Estimates from a network trained on simulations for materials that may not exist (not calculations).

1. Fe(TeO₄)H (C2/c): ML-r2SCAN+U (remark: without LO-TO splitting) highest optical phonon frequency at Γ 3543 1/cm
2. MgGa₂GeN₄ (Pnma): ML-r²SCAN (remark: without LO-TO splitting) highest optical phonon frequency at Γ 778 1/cm
3. Ga₂Mo₂WO₁₂ (Pbcn): ML-r2SCAN+U (remark: without LO-TO splitting) highest optical phonon frequency at Γ 1064 1/cm
4. GaZn₇ (Fm3̄m): ML-r²SCAN (remark: without LO-TO splitting) highest optical phonon frequency at Γ 184 1/cm